Compound; Symmetry; System; Method; Surface energy [J m⁻²]
Nd2(SnN2)3; C2/m; (110) surface; ML-r²SCAN; 1.10
ZrRh2B2; Fddd, no. 70; (111) surface; ML-r²SCAN; 1.95
Li2CdSe2; Ibam, no. 72; (130) surface; ML-r2SCAN+rVV10; 0.46
Rb3Al2S9; R-3c, no. 167; (01-12) surface; ML-r²SCAN; 0.16
ErMgB2; Fm-3m, no. 225; (110) surface; ML-r²SCAN; 1.10
GeSiSe4; P21/c, no. 14; (100) surface; ML-r2SCAN+rVV10; 0.13
RbAgGa2S4; I-4, no. 82; (100) surface; ML-r2SCAN+rVV10; 0.59
CaLu3CO3; I4132, no. 214; (100) surface; ML-r²SCAN; 1.07
MnFe3Si4; R3; (3-1-21) surface; ML-r²SCAN; 2.02
Hf4CoRh3; I4/mmm, no. 139; (114) surface; ML-r²SCAN; 1.90
Zr4RhZn3; P4/mmm; (203) surface; ML-r²SCAN; 1.83
Cu2NiPdO5; C2/m, no. 12; (100) surface; ML-r2SCAN+U; 0.95